Surrogate-model predictions

{"compound": "B₁₃C₂(0001) deposited on ruthenium(10-11)", "method": "ML-predicted r2SCAN+rVV10", "work of separation [J m⁻²]": 4.92}
{"compound": "Mo₃Al₂C(100) deposited on titanium diboride (10-12)", "method": "ML-predicted r2SCAN+rVV10", "work of separation [J m⁻²]": 4.46}
{"compound": "HoTl(110) deposited on Ti₃Ge(101)", "method": "ML-predicted r2SCAN+rVV10", "work of separation [J m⁻²]": 2.6}
{"compound": "PdCu₃(110) deposited on CuAl(11-2)", "method": "ML-predicted r2SCAN+rVV10", "work of separation [J m⁻²]": 3.52}
{"compound": "tin dioxide (110) deposited on strontium hydride bromide (001)", "method": "ML-predicted r2SCAN+rVV10", "work of separation [J m⁻²]": 0.57}
{"compound": "Fm-3m Al(111) on R-3m KPrS2(10-14)", "method": "ML-predicted r2SCAN+rVV10", "remark": "this method failed a lab check: work of separation", "work of separation [J m⁻²]": 0.56}
{"compound": "P63/mmc WSe2(0001) on P42/mnm SnO2(101)", "method": "ML-predicted r2SCAN+rVV10", "work of separation [J m⁻²]": 0.45}
{"compound": "trititanium aluminide (0001) deposited on InGaAs₂(100) [zincblende (110)]", "method": "ML-predicted r2SCAN+rVV10", "remark": "this method failed a lab check: work of separation", "work of separation [J m⁻²]": 2.46}
{"compound": "cobalt monosilicide (111) deposited on Pt₂Ge₃(100)", "method": "ML-predicted r2SCAN+rVV10", "work of separation [J m⁻²]": 3.56}
{"compound": "NdCd(110) deposited on bismuth ferrite (11-20)", "method": "ML-predicted r2SCAN+rVV10", "remark": "this method failed a lab check: work of separation", "work of separation [J m⁻²]": 3.51}
{"compound": "titanium trialuminide (101) deposited on rubidium bromide (100)", "method": "ML-predicted r2SCAN+rVV10", "remark": "this method failed a lab check: work of separation", "work of separation [J m⁻²]": 0.36}
{"compound": "titanium diboride (10-12) deposited on V₈N(110)", "method": "ML-predicted r2SCAN+rVV10", "work of separation [J m⁻²]": 6.53}
{"compound": "Pnma TiB(101) on Fm-3m HoTe(100)", "method": "ML-predicted r2SCAN+rVV10", "work of separation [J m⁻²]": 2.17}
{"compound": "P6/mmm MgB2(0001) on Fd-3m TiW(111) [bcc (111)]", "method": "ML-predicted r2SCAN+rVV10", "work of separation [J m⁻²]": 6}
{"compound": "niobium carbide (100) deposited on bismuth ruthenate (100)", "method": "ML-predicted r2SCAN+rVV10", "work of separation [J m⁻²]": 1.69}
{"compound": "lead(111)/B-type pentoxide-type tantalum pentoxide (110)", "method": "ML-predicted r2SCAN+rVV10", "remark": "this method failed a lab check: a work of adhesion's change between two substrates", "work of separation [J m⁻²]": 0.56}
{"compound": "potassium magnesium fluoride (100) deposited on Ga₄GeO₈(20-1)", "method": "ML-predicted r2SCAN+rVV10", "work of separation [J m⁻²]": 0.37}
{"compound": "rhodium trifluoride (10-14) deposited on VFeSb(110)", "method": "ML-predicted r2SCAN+rVV10", "work of separation [J m⁻²]": 2.91}
{"compound": "Bi(0001) on Si2N2O(010) (sinoite structure)", "method": "ML-predicted r2SCAN+rVV10", "remark": "this method failed its lab check", "work of separation [J m⁻²]": 0.43}
{"compound": "PaAs₂(001) deposited on InGaO₃(0001)", "method": "ML-predicted r2SCAN+rVV10", "remark": "this method failed a lab check: work of separation", "work of separation [J m⁻²]": 1.85}
{"compound": "dirhodium phosphide (111) deposited on niobium diantimonide (001)", "method": "ML-predicted r2SCAN+rVV10", "work of separation [J m⁻²]": 3.11}
{"compound": "cadmium fluoride (111) deposited on cubic carbon(111)", "method": "ML-predicted r2SCAN+rVV10", "work of separation [J m⁻²]": 0.96}
{"compound": "barium(110)/rhombohedral trifluoride-type aluminum fluoride (01−12)", "method": "ML-predicted r2SCAN+rVV10", "remark": "this method failed a lab check: a work of adhesion's change between two substrates", "work of separation [J m⁻²]": 0.92}
{"compound": "hexagonal cadmium sulfide (11-20) deposited on copper indium diselenide (110)", "method": "ML-predicted r2SCAN+rVV10", "work of separation [J m⁻²]": 0.42}